Estimates for ideal, clean interfaces

{"formula": "CaCrO4 (110) grown on Al4CO4 (110)", "xc": "ML-r2SCAN+rVV10", "W_sep [J/m2]": 1.14}
{"formula": "Fd-3m ScNi2(111) on Immm RbO(001)", "xc": "ML-r2SCAN+rVV10", "remark": "this method failed a lab check: work of separation", "W_sep [J/m2]": 0.51}
{"formula": "Cu3Al (021) grown on PdHg (111)", "xc": "ML-r2SCAN+rVV10", "W_sep [J/m2]": 2.8}
{"formula": "Au (110) grown on NdGa2 (10-11)", "xc": "ML-r2SCAN+rVV10", "W_sep [J/m2]": 2.66}